The (011) face of MnSc2Ge6 [Amm2, no. 38] was studied in ML-RPBE, where its CH3 adsorption energy (RPBE) equals 0.6 eV. Within ML-HSE06, a missing oxygen atom in Fe2TlHoC2O8 [P63/m, no. 176] (remark: further charges may be stable; 4f levels left out) is found to have a (+1/0) charge transition level above the VBM of 1.4 eV. Pb(111) bonded to WSi2(001) was studied in ML-r2SCAN+rVV10 (remark: this method failed a lab check), where its work of separation equals 1.5 J/m². the Ge impurity in W at T = 650 K was studied in ML-r²SCAN, where its ΔG_seg at grain boundaries equals -1.5 eV.